Properties predicted by machine learning for real and hypothetical materials

We ran ML-r²SCAN on KSc2AgO4 (P-3m1) (temperature: 300) and found that its mean lattice thermal conductivity with one isotope of each element at 300 K by the Boltzmann equation in r2SCAN is 12.6 W/(m K).

When Rb4Li2YHoHf3Te12 (P2/m) is calculated with ML-r²SCAN, the mean lattice thermal conductivity with one isotope of each element at 300 K by the Boltzmann equation in r2SCAN is 0.91 W/(m K).

When chromium antimony trisulfide (P21/m, no. 11) is calculated with ML-r2SCAN+D4, the mean lattice thermal conductivity with one isotope of each element at 300 K by the Boltzmann equation in r2SCAN is 7.3 W/(m K).

When Pd4TiZr3Ca8N16 (P21, no. 4) (at 300 K) is calculated with ML-r²SCAN, the isotopically pure lattice thermal conductivity is 3.3 W/(m K).

When Fe2Mn3Ge3O12 garnet (at 300 K) is calculated with ML-r2SCAN+U, the isotopically pure lattice thermal conductivity is 1.62 W/(m K).

We ran ML-r²SCAN on InGaO3 (Ibca) (at 300 K) and found that its isotopically pure lattice thermal conductivity is 11.2 W/(m K).

When AlMgRbS3 (Cmcm, no. 63) (temperature: 300) is calculated with ML-r²SCAN, the mean lattice thermal conductivity with one isotope of each element at 300 K by the Boltzmann equation in r2SCAN is 2.47 W/(m K).

We ran ML-r2SCAN+rVV10 on IrCuCl6 (C2, no. 5) (at 300 K) and found that its isotopically pure lattice thermal conductivity is 2.11 W/(m K).

When Li2ZnSiTe4 (I-4) is calculated with ML-r2SCAN+rVV10, the mean lattice thermal conductivity with one isotope of each element at 300 K by the Boltzmann equation in r2SCAN is 4.5 W/(m K).

When ordered Hg0.25Cd0.75Se (P-4m2, no. 115) (temperature: 300) is calculated with ML-r2SCAN+rVV10, the mean lattice thermal conductivity with one isotope of each element at 300 K by the Boltzmann equation in r2SCAN is 1.04 W/(m K).

When Ga2Ac4As3P3 (P31, no. 144) (at 300 K) is calculated with ML-r²SCAN, the isotopically pure lattice thermal conductivity is 2.77 W/(m K).

When C6H6BrNO (P21/c, no. 14) (at 300 K) is calculated with ML-r²SCAN, the isotopically pure lattice thermal conductivity is 1.47 W/(m K).

When VNiNaO4 (Pmn21, no. 31) (at 300 K) is calculated with ML-r²SCAN, the isotopically pure lattice thermal conductivity is 3.5 W/(m K).

When InLiSiTe4 (P2221, no. 17) is calculated with ML-r²SCAN, the mean lattice thermal conductivity with one isotope of each element at 300 K by the Boltzmann equation in r2SCAN is 2.09 W/(m K).

When Pd2BaS3 (P-3m1, no. 164) is calculated with ML-r²SCAN, the mean lattice thermal conductivity with one isotope of each element at 300 K by the Boltzmann equation in r2SCAN is 1.71 W/(m K).

When TiBi2O5 (P4mm, no. 99) is calculated with ML-r²SCAN, the mean lattice thermal conductivity with one isotope of each element at 300 K by the Boltzmann equation in r2SCAN is 3.02 W/(m K).

When ferric selenite (P63/m, no. 176) (temperature: 300) is calculated with ML-r²SCAN, the mean lattice thermal conductivity with one isotope of each element at 300 K by the Boltzmann equation in r2SCAN is 2.76 W/(m K).

We ran ML-r²SCAN on digallium tritelluride (Cc, no. 9) (at 300 K) and found that its isotopically pure lattice thermal conductivity is 3.22 W/(m K).

When Cs4CaSnSb2Te2 (Pccm) (temperature: 300) is calculated with ML-r²SCAN, the mean lattice thermal conductivity with one isotope of each element at 300 K by the Boltzmann equation in r2SCAN is 0.41 W/(m K).

When Zn2MoO4(SeO3) (P21) (temperature: 300) is calculated with ML-r²SCAN, the mean lattice thermal conductivity with one isotope of each element at 300 K by the Boltzmann equation in r2SCAN is 1.12 W/(m K).

We ran ML-r²SCAN on HgZnP2O7 (Pm, no. 6) (at 300 K) and found that its isotopically pure lattice thermal conductivity is 1.45 W/(m K).

When RuPr3O7 (Amm2, no. 38) (at 300 K) is calculated with ML-r2SCAN+U, the isotopically pure lattice thermal conductivity is 1.94 W/(m K).

We ran ML-r2SCAN+rVV10 on BiScTe3 (R3c) and found that its mean lattice thermal conductivity with one isotope of each element at 300 K by the Boltzmann equation in r2SCAN is 1.60 W/(m K).

We ran ML-r2SCAN+rVV10 on ordered MgSe0.5S0.5 (I-42d, no. 122) (temperature: 300) and found that its mean lattice thermal conductivity with one isotope of each element at 300 K by the Boltzmann equation in r2SCAN is 15.4 W/(m K).

We ran ML-r2SCAN+rVV10 on BiRb2SbTe4 (P2/m, no. 10) and found that its mean lattice thermal conductivity with one isotope of each element at 300 K by the Boltzmann equation in r2SCAN is 0.96 W/(m K).

We ran ML-r2SCAN+rVV10 on Li3BSe3 (P213) (temperature: 300) and found that its mean lattice thermal conductivity with one isotope of each element at 300 K by the Boltzmann equation in r2SCAN is 0.95 W/(m K).

When NaZnF3 (Cmcm) is calculated with ML-r²SCAN, the mean lattice thermal conductivity with one isotope of each element at 300 K by the Boltzmann equation in r2SCAN is 2.82 W/(m K).

When CdBe15O16 (R3m) (temperature: 300) is calculated with ML-r²SCAN, the mean lattice thermal conductivity with one isotope of each element at 300 K by the Boltzmann equation in r2SCAN is 37 W/(m K).

We ran ML-r²SCAN on Sc2FeYO6 (P-1, no. 2) (at 300 K) and found that its isotopically pure lattice thermal conductivity is 6.3 W/(m K).

When CoMnFe(PO4)3 (Pm) (at 300 K) is calculated with ML-r2SCAN+U, the isotopically pure lattice thermal conductivity is 2.92 W/(m K).

We ran ML-r²SCAN on InAlK3Te2AsS5 (P-1, no. 2) and found that its mean lattice thermal conductivity with one isotope of each element at 300 K by the Boltzmann equation in r2SCAN is 0.43 W/(m K).

When ordered In0.4Al0.6N (Cmc21, no. 36) (temperature: 300) is calculated with ML-r²SCAN, the mean lattice thermal conductivity with one isotope of each element at 300 K by the Boltzmann equation in r2SCAN is 51 W/(m K).